Surrogate-model predictions

Ir3Si4(100) (Pnma)/FeAl3Si2(100) (Pbcn) by ML-estimated r²SCAN+rVV10 → work of interfacial separation 3 J/m2
Ru5Si3(100) (Pbam)/PdSi(101) (Pnma) by ML-estimated r²SCAN+rVV10 → work of interfacial separation 3.73 J/m2
CrB4(001) (Pnnm)/BaGeO3(001) (P212121) by ML-estimated r²SCAN+rVV10 (remark: this method failed a lab check: work of separation) → work of interfacial separation 1.45 J/m2
I4/mmm TiGa3(001) on P4/nmm InBi(001) by ML-estimated r²SCAN+rVV10 → work of interfacial separation 1.27 J/m2
Cmmm Ta5B6(010) on Fm-3m NdTe(100) by ML-estimated r²SCAN+rVV10 → work of interfacial separation 2.45 J/m2
CaTi2O4(001) (Cmcm)/ScTaO4(010) (P2/c) by ML-estimated r²SCAN+rVV10 (remark: this method failed a lab check: work of separation) → work of interfacial separation 1.65 J/m2
BaSiF6(10-10) (R-3m)/BaS3(001) (P-421m) by ML-estimated r²SCAN+rVV10 → work of interfacial separation 0.43 J/m2
ZnAl2Te4(100) (I-4)/Gd3BiO3(100) (C2/m) by ML-estimated r²SCAN+rVV10 → work of interfacial separation 0.46 J/m2
PtCoO2(0001) (R-3m)/Ca3V2O8(201) (C2/m) by ML-estimated r²SCAN+rVV10 (remark: this method failed a lab check: work of separation) → work of interfacial separation 2.16 J/m2
NbAs(001) (I41md)/CoGa(111) (Pm-3m) by ML-estimated r²SCAN+rVV10 → work of interfacial separation 5.06 J/m2
NaO(10-10) (P-62m)/YF3(010) (Pnma) by ML-estimated r²SCAN+rVV10 → work of interfacial separation 1.65 J/m2
CoPt(001) (P4/mmm)/BeO(10-10) (P63mc) by ML-estimated r²SCAN+rVV10 (remark: this method failed a lab check: work of separation) → work of interfacial separation 1.33 J/m2
Ag(111) on NbB(010) (CrB structure) by ML-estimated r²SCAN+rVV10 (remark: this method has passed no lab check, and failed one on pairs that react) → work of separation (WoS) 2.85 J/m2
In(110) (I4/mmm)/TaRu(110) (P4/mmm) by ML-estimated r²SCAN+rVV10 → work of interfacial separation 2.79 J/m2
Fm-3m Cu(100) on Imm2 SrSi6N8(010) by ML-estimated r²SCAN+rVV10 (remark: this method failed a lab check: work of separation) → work of interfacial separation 1.98 J/m2
K2PdCl6(111) (Fm-3m)/CdCl2(0001) (R-3m) by ML-estimated r²SCAN+rVV10 → work of interfacial separation 0.21 J/m2
Cmme Pb2OClF(001) on P63/mmc InGaO3(11-20) by ML-estimated r²SCAN+rVV10 → work of interfacial separation 0.83 J/m2
Cr3Si(110) (Pm-3n)/ErSb(100) (Fm-3m) by ML-estimated r²SCAN+rVV10 → work of interfacial separation 2.84 J/m2
NdPt2(100) (Fd-3m)/Gd3GaO6(110) (Cmc21) by ML-estimated r²SCAN+rVV10 (remark: this method failed a lab check: work of separation) → work of interfacial separation 1.86 J/m2
TaAs2(20-1) (C2/m)/Nb5N6(10-12) (P63/mcm) by ML-estimated r²SCAN+rVV10 → work of interfacial separation 1.76 J/m2
Rb2S(110) (Fm-3m)/LuNiSb(110) (F-43m) by ML-estimated r²SCAN+rVV10 → work of interfacial separation 1.03 J/m2
Cu3Au(110) (Pm-3m)/SiS2(110) (Ibam) by ML-estimated r²SCAN+rVV10 (remark: this method failed a lab check: work of separation) → work of interfacial separation 0.55 J/m2
ZrTe5(010) (Cmcm)/Lu(10-11) (P63/mmc) by ML-estimated r²SCAN+rVV10 → work of interfacial separation 2.18 J/m2
MgAu(100) (Pm-3m)/ZnGa2S4(100) (I-4) by ML-estimated r²SCAN+rVV10 (remark: this method failed a lab check: work of separation) → work of interfacial separation 1.18 J/m2